To the reader: each result here is what a machine-learned model estimates the named functional would give, not a calculation or measurement. Some random noise has been added.

Entry for the nearest-neighbour configuration of the Na_Si substitutional defect and the Se-on-Ge substitution in SiGe: estimated HSE06 defect-pair binding energy (all species neutral, positive for attraction) = 3.0 eV.
Result for the Y/Si(111) interface with substitutional Zn on the Si site (remark: an idealized interface), estimated r2SCAN level, segregation energy (best interface site versus semiconductor bulk, negative values favour pile-up): -1.9 eV.
Checked the estimated HSE06 pair binding energy for Na at an interstitial site and P at a site normally held by O on neighbouring sites in wurtzite ZnO (remark: all defects neutral) and got about 1.89 eV.
The entry for a film of Pt(001) on TiSi2(001) (C54 structure) with B at a dose of 1.3e15 cm^-2 at the interface (remark: this method has passed no lab check, and failed one on pairs that react) records the estimated r2SCAN+rVV10 interfacial work of separation as 2.7 J/m2.
The neutral-state binding energy that estimated HSE06 assigns to the nearest-neighbour configuration of F on the Se sublattice and the Cu_i defect in bulk 2H-WSe2 is about 0.50 eV.
As for Cl at a site normally held by O adjacent to the Bi-on-Ge substitution in quartz-type GeO2 (remark: all defects neutral), the defect-pair binding energy with estimated HSE06 comes out at 2.4 eV.
For a system consisting of baddeleyite-type ZrO2(111) covered first with an amount of O equivalent to 0.78 ML and then with Cd(0001) (remark: this method failed a lab check: a work of adhesion's change between two substrates), the estimated r2SCAN+rVV10 relaxed interfacial work of separation is 1.1 J/m2.
System: an interface between YPt2 and Si(110) containing an extra Pd atom between lattice sites (remark: an idealized interface); functional: estimated r2SCAN; segregation energy (energy change on moving the dopant from inside the semiconductor to its most stable interface site): -0.89 eV.
With exchange and correlation described by estimated r2SCAN+rVV10, the work of separation (relaxed, with the impurity staying on whichever surface gives the lower energy) for Zn(0001) deposited over 8.5 N atoms per square nanometre on CrB-type NbB(111) (remark: this method has passed no lab check, and failed one on pairs that react) is 0.9 J/m².
The entry for CeO2 containing substitutional Mo on the Ce site and Ca substituting for Ce as nearest neighbours (remark: all defects neutral) records the estimated HSE06 defect-pair binding energy as 0.7 eV.
If you need the defect binding energy (pair and separate parts all uncharged, positive means bound) for a complex of Co at an interstitial site and one La atom in place of a host Ge atom at nearest-neighbour separation in Ge, estimated HSE06 gives about 2.1 eV.
When a defect pair in hafnon, HfSiO4 with Zn at a site normally held by Hf next to the Sr_Hf substitutional defect (remark: all defects neutral) is treated with estimated HSE06, the pair binding energy is -1.0 eV.
The work of adhesion (energy per area to part the interface into relaxed surfaces, leaving the impurity where the energy is lower) that estimated r2SCAN+rVV10 assigns to the Ca(001)/ReB2(11-20) (rhenium diboride structure) interface after the addition of 12.5 F atoms per square nanometre (remark: this method has passed no lab check, and failed one on pairs that react) is about 2.66 J/m2.
Question: For an interstitial Zn atom and one Co atom in an interstitial position side by side in SiGe, what is the binding energy (separated minus paired, all defects neutral) in estimated HSE06? Answer: about 1.31 eV.
The pair dissociation energy (energy needed to split the neutral pair into isolated neutral defects) obtained with estimated HSE06 for SiGe with As occupying one Ge site sitting right next to a single Nb atom replacing Si is 1.23 eV.
The estimated r2SCAN number for the best-site segregation energy (interface minus semiconductor interior) of an interstitial Zn atom at the interface between TiNi2Ga and Ge(110) (remark: an idealized interface) is -1.3 eV.
Going by estimated HSE06, the binding energy (neutral pair relative to its separate neutral parts, positive if bound) for Be occupying one Ge site and the Br_Ge substitutional defect on neighbouring sites in SiGe should be 1.71 eV.
